FLaTe (space group P63/mmc); ML-r2SCAN; electronic permittivity 7.04
Sr12LaGa4Co2Si4 (space group I4/m), neutral Co vacancy, Co-rich; ML-r2SCAN; defect formation energy 0.32 eV
Li5O5Ta (space group C2/m), Ta_Li; ML-DD-RSH-CAM (remark: further charges may be stable); transition level above valence band (0/-1) 6.11 eV
glassy Ga0.54Al0.37La0.09O1.5; ML-HSE06 (remark: a learned potential made the glass); estimated gap with tail states 4.64 eV